Machine-learning estimates, not calculations

Crystal  Space group  System  Method  Remark  Result
α-quartz SiO2  P3221  As_Si-Sr_Si pair  ML-estimated HSE06  -  association energy for As_Si(+1) + Sr_Si(-2) → As_Si–Sr_Si(-1) 2.54 eV
4H-SiC  -  pair made of a Be-for-Si substitution and a vanadium-for-Si substitution  estimated hybrid DFT (HSE06)  -  pair binding energy for Be_Si[−1] + vanadium_Si[0] → (Be_Si–vanadium_Si)[−1] (positive = bound) 1.14 eV
monoclinic HfO2  -  In substituting for Hf with the Na_Hf substitutional defect as its nearest neighbour  estimated HSE06  shallow levels aren't counted  position of the -2/-4 level above the VBM 2.06 eV
Y2O3  -  F atom at an interstitial site carrying total charge +1, bixbyite  estimated r2SCAN  -  migration energy 2.08 eV
α-Al2O3  -  B on Al's site next to Mg on Al's site  ML-estimated HSE06  -  stabilization energy of the pair in B_Al(+2) + Mg_Al(0) → B_Al–Mg_Al(+2) 0.72 eV
In2O3  -  B atom at an interstitial site [-1], bixbyite  ML-estimated r2SCAN  -  migration barrier 1.89 eV
rhombohedral LaAlO3  R-3c  Si_Al substitutional defect directly beside Ag substituting for La  ML-predicted HSE06  -  binding energy (positive if they attract) (Ag_La(-1) + Si_Al(+1) → Ag_La–Si_Al(0)) 0.3 eV
fluorite CeO2  -  B in place of one Ce atom paired with Be replacing a Ce atom  ML-predicted HSE06  shallow levels aren't counted  thermodynamic charge transition level (+2/+1) from the valence band 0.64 eV